Properties predicted by machine learning for materials that may not exist

Crystal	Space group	Case	Method	Remark	Result
Cs₂TlCoHF₅	I4/mmm	-	ML-HSE06	-	estimated energy band gap 4.40 eV
Bi₂TeO₂ (101̄4) surface	R3̄m	-	ML-r²SCAN	-	IP 4.56 eV
Hf3Ga2Cu15	I4/mmm	-	ML-PBEsol with spin–orbit coupling	-	resistivity ρ at 300 K 28.0 uOhm cm
In2CoBi3Se2S6	C2/m	(310) surface, from the bulk band edges	ML-r²SCAN	-	IP 5.15 eV
In₃Ni on an amorphous Al₂O₃ substrate	-	-	ML-r²SCAN	a learned potential made the glass	unrelaxed work of separation 0.39 J/m^2
LiAlSe₂ (lithium aluminum selenide)	Pna2₁	-	ML-r²SCAN	-	clamped-ion permittivity ε_∞ computed with the r2SCAN functional 4.52
amorphous C61B31N8 at 2.849 g/cm³	-	-	ML-r2SCAN+rVV10	a learned potential made the glass	ΔE_f 0.33 eV per atom
AgCuRuF₆	P4₂nm	-	ML-r²SCAN	-	modulus of rigidity (G) 15.1 GPa
HfCoNiPt	Pmmm	(102) surface	ML-r²SCAN	-	work function 4.33 eV
P₁₀H₁₁NTe	P1̄	-	ML-r2SCAN+rVV10	-	average electron effective mass 2.05 m_0
Ni9RuIr2	P4/mmm	-	ML-r²SCAN	-	plasma energy 4.96 eV
Tl/Cd₂SeTe(001) interface	-	-	ML-r²SCAN	-	interfacial energy γ 0.16 J/m^2